# Properties predicted by machine learning for known or invented materials (not simulated directly)

CrK3S3 in P21/m, no. 11 by ML-r²SCAN -> universal anisotropy index 1.1
C5H16Cl2O9As2Zn in P-1, no. 2 by ML-r²SCAN+rVV10 -> universal anisotropy index 2.2
Mg18Sr13Y3Zn12 in Cm, no. 8 by ML-r²SCAN -> universal anisotropy index 0.7
AgCa3Pt8 in R3m, no. 160 by ML-r²SCAN -> universal anisotropy index 0.18
La2N2Ti in R-3m, no. 166 by ML-r²SCAN -> universal anisotropy index 4
AgCr3Hf2 in C2/m, no. 12 by ML-r²SCAN -> universal anisotropy index 0.4
AsMgPt2 in Pmc21, no. 26 by ML-r²SCAN -> universal anisotropy index 0.9
Y6TiAlTl2Pt2 in Immm by ML-r²SCAN -> universal anisotropy index 0.4
HoPtRh2 in P4/mmm, no. 123 by ML-r²SCAN -> universal anisotropy index 0.4
AgCr4LaSe8 in F-43m, no. 216 by ML-r²SCAN -> universal anisotropy index 0.28
AgSc5Se4 in I4/m, no. 87 by ML-r²SCAN -> universal anisotropy index 1.0
SiZn2Zr2 in Immm, no. 71 by ML-r²SCAN -> universal anisotropy index 0.5